Within ML-r²SCAN+rVV10 with HSE06 band edges, Sb(0001) on LaInO3(100) (orthorhombic perovskite structure) is found to have a φ_Bn of 1.5 eV.
the CuPd(110)/Y₂Si₂O₇(111) interface was studied in ML-r²SCAN+rVV10 with HSE06 band edges, where its φ_Bn equals 2.9 eV.
Within ML-r²SCAN+rVV10 with HSE06 band edges, CuPd(110) on AlN(11−20) (wurtzite structure) is found to have a φ_Bn of 3.3 eV.
Within ML-r²SCAN+rVV10 with HSE06 band edges, the RuAl(110)/TiO2-terminated BaTiO₃(001) interface is found to have a φ_Bn of 0.1 eV.
Within ML-r²SCAN+rVV10 with HSE06 band edges, the Os(0001)/AlF₃(011̄2) interface is found to have a φ_Bn of 2.4 eV.
Within ML-r²SCAN+rVV10 with HSE06 band edges, the CuPd(110)/AlF₃(112̄0) interface is found to have a φ_Bn of 1.9 eV.
the Sn(100)/LiNbO₃(112̄0) interface was studied in ML-r²SCAN+rVV10 with HSE06 band edges, where its φ_Bn equals 0.7 eV.
the Al₃Sc(111)/LiCl(001) interface was studied in ML-r²SCAN+rVV10 with HSE06 band edges, where its φ_Bn equals 3.8 eV.
the Ta(110)/YF₃(001) interface was studied in ML-r²SCAN+rVV10 with HSE06 band edges, where its φ_Bn equals 3.5 eV.
Within ML-r²SCAN+rVV10 with HSE06 band edges, the Al(111)/Hf-terminated SrHfO₃(101) interface is found to have a φ_Bn of 1.9 eV.
the Al(111)/BaO(001) interface was studied in ML-r²SCAN+rVV10 with HSE06 band edges, where its φ_Bn equals 0.4 eV.
the Ag(001)/corundum-type Ga₂O₃(011̄2) interface was studied in ML-r²SCAN+rVV10 with HSE06 band edges, where its φ_Bn equals 1.3 eV.
Within ML-r²SCAN+rVV10 with HSE06 band edges, the Cd(0001)/MgF₂(101) interface is found to have a φ_Bn of 2.6 eV.
Within ML-r²SCAN+rVV10 with HSE06 band edges, the Cd(0001)/BeAl₂O₄(100) interface is found to have a φ_Bn of 4.6 eV.
Within ML-r²SCAN+rVV10 with HSE06 band edges, RuAl(110) on Si2N2O(010) (sinoite structure) is found to have a φ_Bn of 4.1 eV.
the TiN(001)/tetragonal zirconia-type HfO₂(101) interface was studied in ML-r²SCAN+rVV10 with HSE06 band edges, where its φ_Bn equals 1.6 eV.